# A fitted model's guesses for real and hypothetical materials (not calculations)

[ML-r²SCAN] SbGe₂ (P1̄, No. 2): enthalpy of formation = 0.07 eV atom⁻¹
[ML-r²SCAN] LuZr₂Hf₂O₃N₂ (Cm, No. 8): enthalpy of formation = -2.52 eV atom⁻¹
[ML-r²SCAN] Ag2OF (P2/m): enthalpy of formation = -0.61 eV atom⁻¹
[ML-r²SCAN+U] Nb2WO6 (P42/mnm): enthalpy of formation = -2.52 eV atom⁻¹